Surrogate-model predictions

Task: estimate the ML-predicted HSE06 result for strontium at a carbon site next to a vacant carbon site in beta-SiC.
Answer: binding energy (positive if they attract) (Sr_C(-1) + v_C(+2) → Sr_C–v_C(+1)) 3.18 eV

Task: estimate the estimated HSE06 result for the V_N defect next to the V_N defect in wurtzite GaN [P63mc].
Answer: association energy for v_N(0) + v_N(0) → v_N–v_N(0) 1.07 eV

Q: What does ML-estimated HSE06 give for hafnium substituting for aluminum paired with a carbon atom at an interstitial site in θ-Al2O3?
A: The binding energy of the complex formed via Hf_Al(+1) + C_i(+1) → Hf_Al–C_i(+2) is -0.42 eV.

Q: What does surrogate HSE06 give for Be on Si's site next to C on Si's site in α-quartz SiO2?
A: The binding energy (Fermi level at the conduction band's bottom) is 0.01 eV.

Q: What does ML-HSE06 give for C on O's site next to Hf on Sc's site in cubic Sc2O3 [Ia-3]?
A: The binding energy of the neutral pair is 2.71 eV.

Task: estimate the ML-predicted HSE06 result for a single P atom replacing Zr and P substituting for Zr on neighbouring sites in monoclinic ZrO2 [P21/c].
Answer: complex binding energy with E_F at the host's own trapped hole's level 0.63 eV

Task: estimate the estimated HSE06 result for In on Ge's site next to O on Ge's site in germanium.
Answer: defect-pair binding energy for In_Ge(-1) + O_Ge(0) → In_Ge–O_Ge(-1) 1.18 eV

Task: estimate the ML-predicted HSE06 result for a Mn_i interstitial beside interstitial manganese in HfZrO4 [Pc] (an ordered alloy).
Answer: binding energy (positive if they attract) (Mn_i(+2) + Mn_i(+2) → Mn_i–Mn_i(+4)) -0.12 eV

Q: What does ML-HSE06 give for hafnium in place of one lanthanum atom beside carbon in place of one oxygen atom in hexagonal La2O3?
A: The complex binding energy with E_F at mid-gap is 0.59 eV.

Task: estimate the ML-HSE06 result for K substituting for La and a single Al vacancy side by side in rhombohedral LaAlO3.
Answer: binding energy (positive if they attract) (between neutral defects) 1.43 eV

Q: What does ML-estimated HSE06 give for F on O's site next to interstitial Cu in monoclinic HfO2?
A: The fixed-charge binding energy for F_O(+1) + Cu_i(+2) → F_O–Cu_i(+3) is -0.42 eV.

Task: estimate the estimated HSE06 result for Se substituting for N beside a N_B substitution in bulk hexagonal BN.
Answer: binding energy at E_F = mid-gap 1.5 eV

Task: estimate the ML-estimated HSE06 result for a complex of a single Cl interstitial and a single F interstitial at nearest-neighbour separation in wurtzite ZnO [P63mc].
Answer: pair binding energy (Cl_i(+1) + F_i(0) → Cl_i–F_i(+1)) 0.59 eV

Task: estimate the ML-HSE06 result for the Nb_Ga-O_As complex in zinc-blende GaAs.
Answer: binding energy (positive if they attract) (between neutral defects) 0.93 eV

Q: What does estimated HSE06 give for the Na_Cu-Sr_Cu complex in Cu2O [Pn-3m]?
A: The binding energy (positive if they attract) (Na_Cu(0) + Sr_Cu(-1) → Na_Cu–Sr_Cu(-1)) is 0.12 eV.

Q: What does ML-predicted HSE06 give for a palladium atom occupying a silicon site next to a Se_Si substitution in zinc-blende SiGe (an ordered alloy)?
A: The charge-conserving binding energy for Pd_Si(0) + Se_Si(+2) → Pd_Si–Se_Si(+2) is 0.19 eV.

Q: What does ML-estimated HSE06 give for the N_i defect with P substituting for Ti as its nearest neighbour in rutile TiO2?
A: The complex binding energy, P_Ti(+1) + N_i(0) → P_Ti–N_i(+1) is 0.51 eV.

Task: estimate the estimated HSE06 result for the Co_i-Ni_i pair in bixbyite In2O3.
Answer: Fermi-level-dependent binding energy at the conduction band's bottom 0.19 eV

Q: What does estimated HSE06 give for the W_Ga-Ga_i complex in beta-Ga2O3 [C2/m]?
A: The complex binding energy for total charge +1 is 0.88 eV.

Q: What does estimated HSE06 give for the Bi_Si-Cu_i pair in diamond cubic Si [Fd-3m]?
A: The binding energy associated with Bi_Si(0) + Cu_i(0) → Bi_Si–Cu_i(0) is 0.31 eV.

Task: estimate the ML-HSE06 result for the nearest-neighbour pair of an extra Cu atom between lattice sites and Be at a site normally held by Mo in 2H-MoS2 [P63/mmc].
Answer: energy gain upon Be_Mo(-1) + Cu_i(+1) → Be_Mo–Cu_i(0) 1.13 eV

Q: What does estimated HSE06 give for a fluorine interstitial beside a N_F substitution in fluorite CaF2?
A: The binding energy (positive if they attract) (Fermi level at the conduction band's bottom) is -0.66 eV.

Task: estimate the estimated HSE06 result for Cl on N's site next to interstitial N in wurtzite AlN [P63mc].
Answer: reaction energy gain for Cl_N(0) + N_i(-1) → Cl_N–N_i(-1) 3.32 eV

Task: estimate the ML-predicted hybrid DFT (HSE06) result for an interstitial vanadium atom next to a beryllium substitutional on tin in rutile SnO2.
Answer: binding energy for neutral pair from neutral constituents (positive means attraction) 6.17 eV

Q: What does estimated HSE06 give for a nearest-neighbor pair of a fluorine atom at an interstitial site and a rhenium atom occupying a zinc site in InGaZnO4 [P2/m] (an ordered alloy)?
A: The binding energy in the neutral charge state is 2.73 eV.

Task: estimate the ML-predicted HSE06 result for interstitial hydrogen paired with an extra, interstitial manganese atom in rutile GeO2.
Answer: charge-conserving binding energy for H_i(+1) + Mn_i(+1) → H_i–Mn_i(+2) 0.24 eV

Task: estimate the ML-predicted HSE06 result for a S atom occupying a Te site beside a Na_Cd substitution in zinc-blende CdTe [F-43m].
Answer: E_B (neutral) 0.39 eV

Q: What does ML-predicted HSE06 give for a complex of Ga substituting for Zr and an extra, interstitial C atom in ZrSiO4 [I41/amd]?
A: The binding energy of the complex formed via Ga_Zr(-1) + C_i(+1) → Ga_Zr–C_i(0) is 1.54 eV.